These calculated values have been blurred a little, so none is exact

HfO2 (Pca2_1, no. 29), carbon dopant on an oxygen site next to a strontium dopant on a hafnium site (C_O–Sr_Hf); approximate DFT-HSE06 (remark: C_O–Sr_Hf(+4) has rearranged away from the named sites; C_O–Sr_Hf(+4) may not be converged); ε(+4/+1) − Ev 2.69 eV